Surrogate-model predictions

When nitrogen on the silicon site neighboring boron on the silicon site in 4H-silicon carbide is calculated with ML-estimated HSE06 hybrid DFT (remark: shallow levels aren't counted), the transition level above valence band (+1/0) is 0.01 eV.